Approximate values from a learned model for materials that may not exist (not calculations):

[ML-r2SCAN+rVV10] KEuPSe4 (P21/m): incompressibility = 22.4 GPa
[ML-r²SCAN] La4AlSbC27 (P-1, No. 2): incompressibility = 107 GPa
[ML-r²SCAN] Ca24Fe4Sb5N15 (P6_3/mcm, No. 193): incompressibility = 64 GPa
[ML-r²SCAN] Cu6Zn3As4S12 (P1, No. 1): incompressibility = 71 GPa